Estimates for ideal, clean interfaces

formula  method  remark  work of separation [J/m²]
Ti (0001) coating on N-terminated Ta2N (−12−11)  ML-estimated r2SCAN+rVV10  this method has passed no lab check, and failed one on pairs that react  4.72
Fm-3m SrTe(100) on P-4m2 HgCdTe2(001) [zincblende (100)]  ML-estimated r2SCAN+rVV10  -  0.51
film of NbIr (100) (P4/mmm) on PbTiO3 (100) (P4mm)  ML-estimated r2SCAN+rVV10  this method failed a lab check: work of separation  2.81
film of Co (0001) (P6_3/mmc) on YSi2 (10-10) (P6/mmm)  ML-estimated r2SCAN+rVV10  -  3.22
film of Nb2B3 (010) (Cmcm) on Nb (110) (Im-3m)  ML-estimated r2SCAN+rVV10  -  4.13
film of W (111) (Im-3m) on ZrNi3 (10-10) (P6_3/mmc)  ML-estimated r2SCAN+rVV10  -  4.63
film of Bi4Se3 (0001) (R-3m) on TiAl3 (001) (I4/mmm)  ML-estimated r2SCAN+rVV10  -  1.81
film of BP (100) (F-43m) on BeF2 (10-11) (P3_121)  ML-estimated r2SCAN+rVV10  -  1.3
Pm-3m SrHg(100) on P-43m Cu3NbS4(100)  ML-estimated r2SCAN+rVV10  this method failed a lab check: work of separation  1.83
film of In (110) (I4/mmm) on Ti3O (0001) (P-31c)  ML-estimated r2SCAN+rVV10  -  2.74
Y(0001) on LaScO3(100) (orthorhombic perovskite structure)  ML-estimated r2SCAN+rVV10  this method failed a lab check: a work of adhesion's change between two substrates  1.98
film of Cu (100) (Fm-3m) on SrMg (100) (Pm-3m)  ML-estimated r2SCAN+rVV10  -  2.11